| crystal | space group | case | method | remark | result |
|---|---|---|---|---|---|
| Ag3AsS4 | Pmn21 | H on S's site, in the growth that favours it most | ML-r²SCAN with HSE06 band edges | further charges may be stable | defect formation enthalpy with the Fermi energy at midgap 1.40 eV |
| Sr5Dy8Mg4O21 | I4/m | - | ML-PBE0 | - | electronic contribution to the dielectric constant 3.55 |
| hexagonal AgF | P6₃/mmc | - | ML-DFT-r2SCAN | - | static dielectric constant ε_0 9.6 |
| (100) cubic ScAgSn surface | F4̄3m | - | ML-DFT-r2SCAN | - | electron work function 3.78 eV |
| monoclinic Ga₂₀Sb₃As₉Se₁₂ | C2/m | - | ML-DFT-r2SCAN | - | electron effective mass 0.126 m_0 |
| amorphous SiO₂/HfO₂ stack with a layer of holmium oxide | - | - | ML-DFT-r2SCAN | a learned potential made the glass; this method failed a lab check; the HfO2 is largely crystalline | gate threshold voltage shift -0.340 V |
| tetragonal La₂YPd₂ | P4/mbm | diffusion of interstitial palladium, path: the easiest | ML-r²SCAN on a learned potential's paths | - | migration barrier E_m 0.51 eV |
| Fm-3m ZrN(100) on R-3m B(10-11) | - | - | ML-r²SCAN+rVV10 with HSE06 band edges | this method failed a lab check | Φ_Bn 1.65 eV |
| (102) orthorhombic La₂CoSi surface | Amm2 | - | ML-DFT-r2SCAN | - | electron work function 2.87 eV |
| MgMnTe2 | R-3m | - | ML-r²SCAN+rVV10 | without LO-TO splitting | highest phonon wavenumber at q = 0 (without LO–TO splitting) 218 cm⁻¹ |
| tetragonal GaHgBiSbPt₄ | P4/mmm | - | ML-DFT-r2SCAN | - | predicted bandgap 0.00 eV |
| melt-quenched amorphous lanthanum scandium germanium oxide (La₀.₄₆Sc₀.₃₂Ge₀.₂₂O₁.₆₁) | - | - | ML-DFT-r2SCAN | a learned potential made the glass | formation energy per atom (ΔE_f) -3.28 eV/atom |
| (021) monoclinic Sr₃SnO₄ surface | Cm | from the bulk band edges | ML-DFT-r2SCAN | - | E_vac − E_VBM 3.55 eV |
| NaLiMg(NbO4)F | P21/c | - | ML-DFT-HSE06 | - | electronic contribution to the dielectric constant 3.18 |
| (100) cubic In₄As₃N surface | P4̄3m | - | an ML model of the study of adsorption in HSE06+D4 (starting from r²SCAN+rVV10's structures) | - | E_ads(S) from HSE06+D4 -0.68 eV |
| (131) monoclinic MgHf₂Sc₃B₆ surface | C2/m | - | ML-DFT-r2SCAN | - | hydrogen adsorption energy calculated with the r²SCAN functional -1.29 eV |
| Pr6Sc23 | C2221 | - | ML-DFT-r2SCAN | - | enthalpy of formation 0.06 eV/atom |
| C2H3N | P21/c | - | ML-r²SCAN+rVV10 | without LO-TO splitting | highest phonon wavenumber at q = 0 (without LO–TO splitting) 3358 cm⁻¹ |
| ErSi on top of Ge(111) | - | - | ML-DFT-r2SCAN | - | interface energy E_int 0.16 J m-2 |
| monoclinic Sc₆SbP₃S₂ | C2/m | - | ML-DFT-r2SCAN | - | bulk elastic modulus 95 GPa |
| InAlP (In content 68.75%)/GaAsSb (Sb content 18.75%) interface on GaAs(110) | - | - | ML-HSE06+SOC | this method failed a lab check | VBO (In₀.₆₈₇₅Al₀.₃₁₂₅P − GaAs₀.₈₁₂₅Sb₀.₁₈₇₅) -0.83 eV |
| LuNbO4 | I41/a | (101) surface, from the bulk band edges | ML-DFT-r2SCAN | - | E_vac − E_VBM 6.02 eV |
| monoclinic MgNiTi₂O₆ | P2₁/m | diffusion of interstitial nickel, ion charge: 2, path: the easiest | ML-r²SCAN on a learned potential's paths | - | migration barrier E_m 1.51 eV |
| CdSeTe (Te content 12.5%)/In₀.₃₁₂₅Al₀.₅Ga₀.₁₈₇₅As interface on GaSb(001) | - | - | ML-HSE06+SOC | this method failed a lab check | VBO (CdSe₀.₈₇₅Te₀.₁₂₅ − In₀.₃₁₂₅Al₀.₅Ga₀.₁₈₇₅As) -0.59 eV |